Output of a DFT surrogate for materials that may not exist (not calculations):

compound & theory & remark & contact angle [°] \\
\hline
Mo(110) on CaF2(111) (fluorite structure) & ML-r2SCAN+rVV10 & this method failed a lab check & 146 \\
CuAu(101) on a SrO-terminated SrTiO₃(001) substrate & ML-r2SCAN+rVV10 & this method failed a lab check & 114 \\
Al(001) on an AlF₃(11−20) substrate & ML-r2SCAN+rVV10 & this method failed a lab check & 148 \\
AgMg(110) on a HfN(001) substrate & ML-r2SCAN+rVV10 & this method failed a lab check & 44 \\
CoAl(110) on an anatase-type TiO₂(101) substrate & ML-r2SCAN+rVV10 & this method failed a lab check & 127 \\
Pt(111) on a Sr-terminated SrMoO₃(001) substrate & ML-r2SCAN+rVV10 & this method failed a lab check & 93 \\
Ba(110) on a SrO-terminated SrTiO₃(001) substrate & ML-r2SCAN+rVV10 & this method failed a lab check & 0 \\
Ru(0001) on LiYF4(101) (scheelite structure) & ML-r2SCAN+rVV10 & this method failed a lab check & 145 \\
CuAu(101) on TiAl-ended Ti3AlC(001) (antiperovskite structure) & ML-r2SCAN+rVV10 & this method failed a lab check & 3 \\
Os(0001) on a Ti-terminated Ti₃SiC₂(0001) substrate & ML-r2SCAN+rVV10 & this method failed a lab check & 51 \\
Co(0001) on a WB(112) substrate & ML-r2SCAN+rVV10 & this method failed a lab check & 44 \\
Ga(010) on a HfC(001) substrate & ML-r2SCAN+rVV10 & this method failed a lab check & 59 \\